Task: estimate the ML-r2SCAN result for monoclinic Al2 Ca1 Mg2 N4 [Cm, #8].
Answer: vibrational free energy (298 K) 62 meV/atom

Q: What does ML-r2SCAN give for orthorhombic strontium cobaltite (SrCoO3) [Cmcm, #63]?
A: The vibrational free energy (298 K) is 34 meV/atom.

Q: What does ML-r2SCAN+U give for orthorhombic zinc tantalate?
A: The vibrational free energy (298 K) is 39 meV/atom.

Q: What does ML-r2SCAN give for NiS [P63/mmc]?
A: The vibrational free energy (298 K) is 1 meV/atom.